Crystal, Symmetry, Functional, Ratio of absorption cross-section to particle volume for a small sphere suspended in water at wavelengths of 400 to 700 nm [μm²/μm³]
Ba2AuCd5, Cmcm, ML-DFT (r2SCAN), 24.9
Ru₄CrNi₅, No. 123, ML-DFT (r2SCAN), 7.91